According to ML-HSE06, glassy GeTeSe (atomic ratio Ge:Te:Se = 25:17:58) (remark: a learned potential made the glass) has a predicted energy gap excluding band tails of 2.04 eV.

According to ML-r2SCAN+rVV10, HgZn3Se4 (Pmn21) has a r2SCAN-BTE orientationally averaged lattice thermal conductivity at 300 K in the isotopically pure limit of 2.56 W m⁻¹ K⁻¹.

At the ML-HSE06 level, Tm on Cu's site in CuAl3P2Se2 (P-4m2) (remark: further charges may be stable; 4f levels left out) shows a (+/0) donor level above the valence band of 1.65 eV.

At the ML-r2SCAN+rVV10 with HSE06 band edges level, Pnma PtSi(011) on P63/mmc InGaO3(11-20) (remark: this method failed a lab check) shows a Schottky barrier to the conduction band of -0.05 eV.